Learned estimates of DFT results for materials that may not exist (not first-principles results):

Ge₂₈Si₁₅As₃₀Se₂₇ glass by ML-r²SCAN+rVV10 (remark: a learned potential made the glass) -> formation energy -0.04 eV/atom
(GeO₂)₀.₈₆₄(Nb₂O₅)₀.₁₁₄(Bi₂O₃)₀.₀₂₃ glass by ML-r²SCAN+rVV10 (remark: a learned potential made the glass) -> formation energy -1.96 eV/atom
amorphous In36Cu30Zn21Sn13 oxide by ML-r²SCAN+rVV10 (remark: a learned potential made the glass) -> formation energy -1.61 eV/atom
(SiO₂)₀.₆₁₅(B₂O₃)₀.₁₁₇(ZrO₂)₀.₂₀₁(MgO)₀.₀₆₇ glass by ML-r²SCAN+rVV10 (remark: a learned potential made the glass) -> formation energy -2.99 eV/atom
Nb₂₇Si₃₅Se₃₈ glass by ML-r²SCAN+rVV10 (remark: a learned potential made the glass) -> formation energy -0.42 eV/atom
(Ta₂O₅)₀.₉₁(Y₂O₃)₀.₀₉ glass by ML-r²SCAN+rVV10 (remark: a learned potential made the glass) -> formation energy -3.10 eV/atom
Fe₅₉Te₂₉Se₁₂ glass by ML-r²SCAN+rVV10 (remark: a learned potential made the glass) -> formation energy -0.01 eV/atom
melt-quenched amorphous zirconium bismuth lanthanum silicon oxide (Bi/(Zr+Bi+La+Si) = 0.32, La/(Zr+Bi+La+Si) = 0.3, Si/(Zr+Bi+La+Si) = 0.04) by ML-r²SCAN+rVV10 (remark: a learned potential made the glass) -> formation energy -2.95 eV/atom
amorphous Ge32Sn17Se51 by ML-r²SCAN+rVV10 (remark: a learned potential made the glass) -> formation energy -0.20 eV/atom
Si₃₇B₄₉H₁₄ glass (at.%, 1.946 g/cm3) by ML-r²SCAN+rVV10 (remark: a learned potential made the glass) -> formation energy 0.24 eV/atom
amorphous In19Sn13Se68 by ML-r²SCAN+rVV10 (remark: a learned potential made the glass) -> formation energy -0.37 eV/atom
In₁₀Sb₅₂S₃₈ glass by ML-r²SCAN+rVV10 (remark: a learned potential made the glass) -> formation energy -0.15 eV/atom
(In₂O₃)₀.₇₄₃(Ga₂O₃)₀.₁₆₂(SiO₂)₀.₀₉₅ glass by ML-r²SCAN+rVV10 (remark: a learned potential made the glass) -> formation energy -1.89 eV/atom
(Ga₂O₃)₀.₄₆(ZrO₂)₀.₅₄ glass by ML-r²SCAN+rVV10 (remark: a learned potential made the glass) -> formation energy -2.67 eV/atom
amorphous As5Se56Sn39 by ML-r²SCAN+rVV10 (remark: a learned potential made the glass) -> formation energy -0.26 eV/atom
As₆₅Sb₂₉Te₆ glass by ML-r²SCAN+rVV10 (remark: a learned potential made the glass) -> formation energy 0.11 eV/atom